Estimates for ideal, clean interfaces

Formula	Functional	Work of separation [J m⁻²]
F-43m CdSe(100) on I4/mmm Sr2ZnN2(001)	ML-r²SCAN+rVV10	0.84